Compound & Space group & System & Functional & Remark & Result \\
\hline
Ca$_{18}$Ni$_{8}$ZnGaSb$_{8}$Te$_{12}$ & Pm, No. 6 & (001) surface & ML-RPBE & - & H adsorption energy (RPBE) -0.27 eV \\
MnNiPtCu & I-4m2 & - & ML-r2SCAN meta-GGA & - & elastic shear modulus 73 GPa \\
Ba$_{2}$Ca$_{3}$Pt$_{2}$O$_{9}$ & R$\bar{3}$c, No. 167 & at 300 K & ML-r2SCAN meta-GGA & - & lattice thermal conductivity κ$_{l}$ in the absence of isotopic disorder 3.4 W/m·K \\
CaZnSeS & P3m1, No. 156 & (0001) surface & ML-r2SCAN meta-GGA & - & γ$_{surf}$ 0.34 J m⁻² \\
Li$_{6}$Fe$_{3}$(VO$_{4}$)$_{4}$ & I$\bar{4}$3d, No. 220 & - & ML-r²SCAN+U, with HSE06's ε∞ & - & static dielectric constant 10.0 \\
RbLiIrF6 & P-1 & - & ML-r2SCAN meta-GGA & - & m$_{e}$* 32 m₀ \\
NiBSe$_{3}$ & C2/m, No. 12 & - & ML-r²SCAN+rVV10 & without LO-TO splitting & maximum zone-center phonon frequency (no LO-TO splitting) 848 1/cm \\
FeF$_{2}$·2H$_{2}$O & C2/m, No. 12 & - & ML-r²SCAN+U+rVV10 and HSE06 & - & static dielectric constant 5.89 \\